Estimates from a network trained on simulations.

ML-r²SCAN+D4 gives Ba₃Ta₂S₈ (P2/m, No. 10) a Young's modulus E of 51 GPa.
ML-r²SCAN+rVV10 shifted to the HSE06 gap predicts that K₁₅Sr₃In₂Si₃As₄N₉ (Pm, No. 6) has an index of refraction n for 589 nm light of 2.5.
ML-r²SCAN+rVV10 gives ZnGe₆Te₆ (C2, No. 5) a mass density of 5.8 g/cm^3.
ML-DD-r²SCANH with spin-orbit coupling predicts that BaSrTe₃O₁₁ (P2₁/c, No. 14) has a bandgap difference (lowest direct − fundamental, DD-r2SCANH) of 0.01 eV.
ML-r²SCAN+U predicts that AlVPO₆ (P4₂nm, No. 102) has an energy span of the magnon dispersion of 10 meV.
ML-DFT-r2SCAN predicts that Ga₂AgZn₄Al₃ (P-4m2, No. 115) has a real part ε1 of the complex permittivity for 633 nm light of -30.
ML-r²SCAN+U+rVV10 predicts that KLiNpBr₆ (P-31c, No. 163) has an electron mass parallel to the c-axis of 39 mₑ.
ML-DFT-r2SCAN gives CsRbSc4S7 (P-1) (at 300 K) an isochoric heat capacity Cv of 1.5 MJ/(m³ K).